Output of a DFT surrogate for known or invented materials

glassy Ca0.36Si0.34Al0.19B0.11O1.029N0.307 by ML-r2SCAN+rVV10 (remark: a learned potential made the glass) => energy of formation from the elements -2.70 eV/atom
glassy 66La2O3-34Sc2O3 (mol%) by ML-r2SCAN+rVV10 (remark: a learned potential made the glass) => energy of formation from the elements -3.72 eV/atom
glassy Si62W38 (2.486 g/cc) by ML-r2SCAN+rVV10 (remark: a learned potential made the glass) => energy of formation from the elements 0.24 eV/atom
glassy C97H3 (3.152 g/cc) by ML-r2SCAN+rVV10 (remark: a learned potential made the glass) => energy of formation from the elements 0.57 eV/atom
amorphous Zr80Ni20 oxide by ML-r2SCAN+rVV10 (remark: a learned potential made the glass) => energy of formation from the elements -3.42 eV/atom
amorphous Si66Sb12Te22 by ML-r2SCAN+rVV10 (remark: a learned potential made the glass) => energy of formation from the elements 0.14 eV/atom
glassy 82.4SnO2-17.6Ta2O5 (mol%) by ML-r2SCAN+rVV10 (remark: a learned potential made the glass) => energy of formation from the elements -2.15 eV/atom
glassy 69SnO2-29.4SiO2-1.5Ga2O3 (mol%) by ML-r2SCAN+rVV10 (remark: a learned potential made the glass) => energy of formation from the elements -2.04 eV/atom
amorphous Sb2Zr66Se32 by ML-r2SCAN+rVV10 (remark: a learned potential made the glass) => energy of formation from the elements -0.90 eV/atom
amorphous Fe44B19Co18Y19 by ML-r2SCAN (remark: a learned potential made the glass) => energy of formation from the elements -0.01 eV/atom
glassy In12S59Te29 by ML-r2SCAN+rVV10 (remark: a learned potential made the glass) => energy of formation from the elements -0.09 eV/atom
glassy P31Se30Te39 by ML-r2SCAN+rVV10 (remark: a learned potential made the glass) => energy of formation from the elements 0.10 eV/atom
glassy Zr65N25Ir10 by ML-r2SCAN (remark: a learned potential made the glass) => energy of formation from the elements -0.98 eV/atom
amorphous W76Si24 oxide by ML-r2SCAN+rVV10 (remark: a learned potential made the glass) => energy of formation from the elements -2.35 eV/atom
melt-quenched amorphous Fe85Si15 by ML-r2SCAN (remark: a learned potential made the glass) => energy of formation from the elements -0.01 eV/atom
glassy Al86H14 (2.146 g/cc) by ML-r2SCAN+rVV10 (remark: a learned potential made the glass) => energy of formation from the elements 0.08 eV/atom
glassy 54.5ZrO2-38.5SiO2-7Y2O3 (mol%) by ML-r2SCAN+rVV10 (remark: a learned potential made the glass) => energy of formation from the elements -3.42 eV/atom
glassy 50.6TiO2-17.6La2O3-31.8SiO2 (mol%) by ML-r2SCAN+rVV10 (remark: a learned potential made the glass) => energy of formation from the elements -3.40 eV/atom
glassy 58.3SnO2-16.1In2O3-22.6ZrO2-3Al2O3 (mol%) by ML-r2SCAN+rVV10 (remark: a learned potential made the glass) => energy of formation from the elements -2.20 eV/atom
glassy 89.8TiO2-8.2HfO2-2Ta2O5 (mol%) by ML-r2SCAN+rVV10 (remark: a learned potential made the glass) => energy of formation from the elements -3.32 eV/atom
amorphous Sb56S44 by ML-r2SCAN+rVV10 (remark: a learned potential made the glass) => energy of formation from the elements -0.09 eV/atom
glassy Si0.79La0.12B0.09O1.028N0.578 by ML-r2SCAN+rVV10 (remark: a learned potential made the glass) => energy of formation from the elements -2.28 eV/atom
glassy 78.8SiO2-21.2Li2O (mol%) by ML-r2SCAN+rVV10 (remark: a learned potential made the glass) => energy of formation from the elements -2.86 eV/atom
glassy B61O19N20 (3.109 g/cc) by ML-r2SCAN+rVV10 (remark: a learned potential made the glass) => energy of formation from the elements -0.68 eV/atom